Properties predicted by machine learning for real and hypothetical materials (not first-principles results).

An interstitial Hg atom (Hg_i) in cooperite (platinum(II) sulfide) (at the allowed chemical potentials that minimize its formation energy) was studied in ML-r2SCAN with HSE06 band edges (remark: further charges may be stable), where its midgap formation energy equals 2.93 eV.
Within ML-r2SCAN meta-GGA, CsKCrO4 (space group P21/m) is found to have a total (electronic + ionic) dielectric constant of 6.49.
Within ML-HSE06 hybrid DFT, H on O's site in Mg2SnO4 (space group Cmmm) (remark: further charges may be stable) is found to have a charge-state transition level (0/+) referenced to the VBM of 3.98 eV.
Within ML-r2SCAN+rVV10, Li(110) on Ti-ended TiB2(0001) (aluminium diboride structure) (remark: this method failed a lab check) is found to have a work of interfacial separation per unit area of 2.18 J/m².